Output of a DFT surrogate for possibly hypothetical materials (not simulated directly)

We ran ML-r2SCAN+rVV10 on BiCu4In3O10 [P2_1/c, no. 14] and found that its shear modulus is 58 GPa.